At the ML-DFT-r2SCAN level, C4CrMn3 [Pmmm] shows an elastic modulus (E) of 394 GPa.
According to ML-DFT-r2SCAN, Al13Co4Pd4Zn5 [I4/mmm] has an elastic modulus (E) of 168 GPa.